According to ML-r2SCAN with HSE06's shift, glassy Ga0.55Ta0.45O1.95 (remark: a learned potential made the glass; this method failed a lab check) has a predicted E_Tauc of 4.82 eV. At the ML-r2SCAN with HSE06's shift level, glassy ZrNbOxNy (Zr:Nb = 55:45, O:N = 68:32) (remark: a learned potential made the glass; this method failed a lab check) shows a predicted E_Tauc of 3.16 eV. At the ML-r2SCAN with HSE06's shift level, glassy ZrLaOxNy (Zr:La = 86:14, O:N = 53:47) (remark: a learned potential made the glass; this method failed a lab check) shows a predicted E_Tauc of 3.04 eV. According to ML-r2SCAN with HSE06's shift, amorphous Al78Sn22 oxide (remark: a learned potential made the glass; this method failed a lab check) has a predicted E_Tauc of 3.92 eV. According to ML-r2SCAN with HSE06's shift, amorphous Si62Y38 oxynitride with 20% N (remark: a learned potential made the glass; this method failed a lab check) has a predicted E_Tauc of 5.14 eV. At the ML-r2SCAN with HSE06's shift level, glassy In0.06As0.47Se0.47 (remark: a learned potential made the glass; this method failed a lab check) shows a predicted E_Tauc of 1.31 eV. At the ML-r2SCAN with HSE06's shift level, glassy Mg0.15N0.1Se0.75 (remark: a learned potential made the glass; this method failed a lab check) shows a predicted E_Tauc of 1.65 eV. At the ML-r2SCAN with HSE06's shift level, glassy Sc0.44Ti0.4Bi0.16O1.7 (remark: a learned potential made the glass; this method failed a lab check) shows a predicted E_Tauc of 3.94 eV. According to ML-r2SCAN with HSE06's shift, amorphous As41Ge8S51 (remark: a learned potential made the glass; this method failed a lab check) has a predicted E_Tauc of 1.87 eV. According to ML-r2SCAN with HSE06's shift, amorphous Si57B24Ni19 oxide (remark: a learned potential made the glass; this method failed a lab check) has a predicted E_Tauc of 5.63 eV. According to ML-r2SCAN with HSE06's shift, glassy Ga0.46Y0.28Hf0.26O1.63 (remark: a learned potential made the glass; this method failed a lab check) has a predicted E_Tauc of 4.77 eV. At the ML-r2SCAN with HSE06's shift level, glassy Li–Ni–Se (20 at.% Li, 10 at.% Ni and 70 at.% Se) (remark: a learned potential made the glass; this method failed a lab check) shows a predicted E_Tauc of 1.54 eV. At the ML-r2SCAN with HSE06's shift level, amorphous Hf70Si18Zr12 oxynitride with 50% N (remark: a learned potential made the glass; this method failed a lab check) shows a predicted E_Tauc of 3.37 eV. According to ML-r2SCAN with HSE06's shift, glassy In0.8Y0.13Al0.07O1.5 (remark: a learned potential made the glass; this method failed a lab check) has a predicted E_Tauc of 2.41 eV. At the ML-r2SCAN with HSE06's shift level, glassy Ag0.34Se0.4S0.26 (remark: a learned potential made the glass; this method failed a lab check) shows a predicted E_Tauc of 0.84 eV. According to ML-r2SCAN with HSE06's shift, glassy Ta0.5Al0.26Zr0.24O2.12 (remark: a learned potential made the glass; this method failed a lab check) has a predicted E_Tauc of 4.85 eV.